Estimates, from a fitted model

# ML-estimated shear modulus μ [GPa]; ML-estimated ΔH_f [eV/atom]
Ti6MnGeC4, 123 -0.85
AgSe2, 15.7 -0.08
Ca2TiGeO6, 106 -3.04
Zr2.8Ni2Al0.2, 41.9 -0.46
PrNaN2O8, 16.8 -1.24
Zr0.0266Ti0.8585Cr0.112O0.0018, 39.7 0.00
Zr3AlC0.2Au0.8, 62 -0.54
LaSiRu2, 47.3 -0.61
Mg2Si0.553Ge0.237Sn0.2Sb0.01, 43.8 -0.28
SGeCu2, 34.3 -0.19
Mg6Sb5, 18.8 -0.42
Zr0.98Hf0.02C0.967, 169 -1.07
CuSc2S4, 31.1 -1.66
ZnBe2F6, 32.3 -3.27
Al1.908Co1.091S0.8O3.2, 77 -2.51
Zn0.58Fe0.42CO3, 47.1 -1.62
Zr2ZnPt2, 46.9 -0.95
SiH4V4O6, 66 -1.81
Ti0.8613Ho0.0087B2, 251 -1.04
PtCo2Si2, 90 -0.52
Pm0.99Y0.01, 17.0 -0.04
In3Mg3Nd3SiO14, 63 -2.96
Cu0.11Zn0.89O, 41.3 -1.69
Bi2Zn3, 15.1 -0.02
MnCoCe (#129), 27.9 -0.23
CaH4WO6, 21.3 -1.87
Ir9CoCe2, 94 -0.37
Mg2.85Sb0.995Bi0.995Te0.01Cd0.15, 14.9 -0.41
Rh2SrO4 (#227), 56 -1.65
Zr2GaC, 92 -0.86
Gd0.66Lu0.34VO4, 49.1 -3.14
Ti0.96Ga0.04, 46.1 -0.07